Approximate values from a learned model (not calculations):

* 47.3La2O3·31.2Al2O3·21.4SiO2 glass: ML-hybrid DFT (HSE06) (remark: a learned potential made the glass) estimated electronic gap counting tail states 5.27 eV
* Pnma Co2Si (100)/P21/c Ba3P14 (010) contact: ML-r²SCAN+rVV10 with HSE06 band edges (remark: this method failed a lab check) ΦBn 1.23 eV
* trigonal Ca3Sc3TaSi2O14 in P321: ML-DFT (r2SCAN) ΔHf -3.48 eV/atom
* 80.2SiO2·19.8Y2O3 glass: ML-DFT (r2SCAN) (remark: a learned potential made the glass) estimated electronic gap counting tail states 4.72 eV
* tetragonal Ta2TiNb2V2Pd in I-4, migration of the Nb interstitial, path: the easiest: ML-r²SCAN on a learned potential's paths diffusion barrier 0.31 eV
* a-Sr0.7Nb0.3O1.45/3C-SiC interface: ML-r²SCAN with hybrid band edges (remark: a learned potential made the glass; this method failed a lab check) electron tunneling barrier 2.25 eV
* (0 0 1) triclinic Ti2SnO5 surface in P-1: ML-r²SCAN+rVV10 VBM depth below vacuum 5.12 eV
* (2 1 1) cubic MgRh3B surface in Pm-3m: ML-r²SCAN+rVV10 surface energy 2.52 J/m2
* monoclinic Hf2Mn7Bi8N in Cm: ML-DFT (r2SCAN) estimated bandgap energy 0.00 eV
* Na3LuI6 in C2: ML-DFT (r2SCAN) isotopically pure average lattice thermal conductivity at 300 K (r2SCAN, BTE) 0.37 W/(m·K)
* rhombohedral Rb3SbS3Se in R3m: ML-r²SCAN+rVV10 bulk modulus B 16.9 GPa
* 49.3B2O3·35.8SiO2·14.9MgO glass: ML-r²SCAN+rVV10 (remark: a learned potential made the glass) formation energy per atom (E_form) -2.67 eV/atom